Formula; Space group; Case; Theory; Result
Sr3CuZn2Si3; P21/c; -; ML-r²SCAN; ρ × λ (worst axis) 123 ×10⁻¹⁶ Ω m²
MgFeO(BO3); P-43n; at 300 kelvin; ML-r²SCAN; thermal-conductivity-weighted median phonon group velocity 3.53 km s⁻¹
Sr2H3Cl; P-3m1; -; ML-r²SCAN with spin–orbit coupling; k-linear conduction-band spin-splitting coefficient 0.0000 eV Å
SrY6Si3B6O24F2; P3m1; -; ML-r²SCAN; F_vib including zero-point energy at 50 K 94.7 meV/atom
Sc3Rh2Sn3; Cmcm; -; ML-r²SCAN; spectral extent of optical hyperbolicity 0.000 eV
Y6Mg3Ta5In10; Pm; -; ML-r²SCAN; intensity reflection coefficient at 450 nm 51.9 %
CrSn2GeSbIr; R-3m; -; ML-r²SCAN; v_t 1.92 km s⁻¹
Y4N2S3; C2/m; -; ML-r²SCAN; F_vib including zero-point energy at 100 K 45.5 meV/atom
SrCa2S3; Immm; -; ML-r²SCAN+rVV10 and r²SCAN; Fröhlich coupling constant α for holes 2.04
HoBiO3; Pnma; at 300 kelvin; ML-r²SCAN; lattice thermal conductivity κ_l in the c direction 4.3 W/m-K
Pr4Pt10Ga21; Pm; -; ML-r²SCAN; intensity reflection coefficient at 633 nm 55.1 %
Mg2TaLaO6; Pnma; -; ML-r²SCAN with spin–orbit coupling; α (VB spin splitting) 0.0000 eV Å
ScSi2; Imma; -; ML-r²SCAN; universal anisotropy 0.64
Ba2Pt6ZnSn; C2/m; -; ML-r²SCAN; unscreened free-electron (Drude) plasma energy 2.74 eV
Zn6GaSc5; Cmmm; -; ML-r²SCAN; minimum Drude plasma frequency over polarization directions 3.26 eV
MoCrB2; I41md; -; ML-r²SCAN; universal anisotropy 0.085